* Hf3Ru4Zn2 in C2/m: ML-r²SCAN L* value 78
* In2MgPd8 in C2/m: ML-r²SCAN modulus of elasticity in tension 123 GPa
* Pd2RhTb3 in P-3m1: ML-r²SCAN cohesive energy 5.3 eV/atom
* VZn21Te3O47 in Fmmm: ML-r²SCAN+U and HSE06 IR intensity of the most intense mode 3908 km/mol
* CaCd2Ru3 in P4/mmm: ML-r²SCAN average interband ε₂ between 800 and 2500 nm 35
* LaRu in Cmcm: ML-r²SCAN universal anisotropy index A^U 1.9
* Cr6Fe3Co6BAs3N3 in P4/mmm: ML-r²SCAN imaginary part of the dielectric function at 633 nm 23
* Co2Nd2RuSnTh2 in F-43m: ML-r²SCAN (remark: 4f moments left out) relative change in magnetic moment per unit volumetric strain, (dM/M)/(dV/V) 2.8